Surrogate-model predictions

ML-HSE06 gives the complex formed by a Si dopant on an O site and F in an interstitial position in monoclinic hafnia in P21/c, No. 14 an E_b (positive if bound) for Si_{O}^•••••• + F_{i}′ → (Si_{O}–F_{i})^••••• of 2.36 eV.

estimated HSE06 predicts that the complex formed by a Cl dopant on a C site and Ni in an interstitial position in β-silicon carbide (remark: shallow levels aren't counted) has a (2+/+) thermodynamic transition level above the valence band edge of 1.57 eV.